Estimates for ideal, clean interfaces

According to ML-estimated r²SCAN+rVV10, MgAu(110) [Pm-3m] on a V<sub>2</sub>AlC(0001) [P6<sub>3</sub>/mmc] substrate has a work of separation (WoS) of 3.2 J m⁻².